Surrogate-model predictions

surrogate r²SCAN+rVV10 gives tetragonal TiAl (101) grown on trigonal CaCd2As2 (0001) (remark: this method failed a lab check: work of separation) a work per unit area to separate the interface into two free surfaces of 1.56 J/m².